Estimated by a model fitted to DFT

## monoclinic HfO2, nitrogen–nitrogen complex (N_i–N_i)
ML-HSE06 results
remark: shallow levels aren't counted
(2-/0) thermodynamic transition level above the valence band edge: 3.18 eV

## 4H-CSi, phosphorus–platinum complex (P_Si–Pt_C)
estimated HSE06 results
remark: shallow levels aren't counted
(0/+) thermodynamic transition level above the valence band edge: 1.71 eV

## monoclinic O2Zr (P2_1/c), manganese–oxygen complex (Mn_i–O_i)
estimated HSE06 results
remark: shallow levels aren't counted
(2+/3+) thermodynamic transition level above the valence band edge: 1.44 eV

## alpha-Al2O3 (R-3c), rhenium–tantalum complex (Re_Al–Ta_Al)
ML-HSE06 results
remark: shallow levels aren't counted
(5+/6+) thermodynamic transition level above the valence band edge: 0.03 eV